Machine-learning estimates for real and hypothetical materials (not simulated directly).

At the ML-r2SCAN+rVV10 with HSE06 band edges level, a V3Sn(100) (Pm-3n)/InS(100) (Pnnm) Schottky contact (remark: this method failed a lab check) shows an n-type barrier height of 0.2 eV.

At the ML-r2SCAN+rVV10 with HSE06 band edges level, a ZrSi2(001) (Cmcm)/MgPSe3(0001) (R-3) Schottky contact (remark: this method failed a lab check) shows an n-type barrier height of 1.1 eV.

At the ML-r2SCAN+rVV10 with HSE06 band edges level, a FeCo(110) (Pm-3m)/CaZnF4(001) (I41/a) Schottky contact (remark: this method failed a lab check) shows an n-type barrier height of 2.1 eV.

At the ML-r2SCAN+rVV10 with HSE06 band edges level, Pnma ZrGe(010) on I41/a SrMoO4(001) (remark: this method failed a lab check) shows an n-type barrier height of 0.6 eV.

At the ML-r2SCAN+rVV10 with HSE06 band edges level, a Pd(111) (Fm-3m)/NiCl2(0001) (R-3m) Schottky contact (remark: this method failed a lab check) shows an n-type barrier height of 1.3 eV.

At the ML-r2SCAN+rVV10 with HSE06 band edges level, Pm-3n Nb3Ge(111) on Fd-3m CoAl2O4(100), fit 2 (remark: this method failed a lab check) shows an n-type barrier height of 2.6 eV.

At the ML-r2SCAN+rVV10 with HSE06 band edges level, a Pt(100) (Fm-3m)/Be2C(111) (Fm-3m) Schottky contact (remark: this method failed a lab check) shows an n-type barrier height of 1.4 eV.

According to ML-r2SCAN+rVV10 with HSE06 band edges, a HoTl(100) (Pm-3m)/GaP(100) (F-43m) Schottky contact, coincidence cell 2 (remark: this method failed a lab check; 4f levels left out) has an n-type barrier height of 1.3 eV.

At the ML-r2SCAN+rVV10 with HSE06 band edges level, an Ir(100) (Fm-3m)/CdS(110) (F-43m) Schottky contact (remark: this method failed a lab check) shows an n-type barrier height of 0.0 eV.

At the ML-r2SCAN+rVV10 with HSE06 band edges level, a HfRu(110) (Pm-3m)/AlSb(100) (F-43m) Schottky contact, coincidence cell 4 (remark: this method failed a lab check) shows an n-type barrier height of 1.1 eV.

At the ML-r2SCAN+rVV10 with HSE06 band edges level, a Nb2B3(010) (Cmcm)/MgSiAs2(110) (I-42d) Schottky contact (remark: this method failed a lab check) shows an n-type barrier height of 0.8 eV.

According to ML-r2SCAN+rVV10 with HSE06 band edges, a MoGe2(001) (Pnma)/InGaAs2(001) (P-4m2) [zincblende (100)] Schottky contact (remark: this method failed a lab check) has an n-type barrier height of 0.1 eV.